Output of a DFT surrogate for real and hypothetical materials (not simulated directly)

- hexagonal Ir2MgLa2 [P-62m, no. 189]: ML-DFT (r2SCAN) shear modulus 26.7 GPa